Estimated by a model fitted to DFT

Calculations on B on Ga's site next to N on O's site in β-Ga2O3 with ML-estimated HSE06 yield a binding energy (positive if they attract) (B_Ga(+1) + N_O(+4) + h⁺ → B_Ga–N_O(+6)) of 1.88 eV.

Calculations on a Be atom at an interstitial site beside P in place of one C atom in 4H-SiC with estimated HSE06 yield a E_B (neutral) of 0.34 eV.